Estimates for ideal, clean interfaces

crystal  method  work of separation [J/m²]
NdPt2 (100)/LaCd (100) stack  surrogate r2SCAN+rVV10  3.13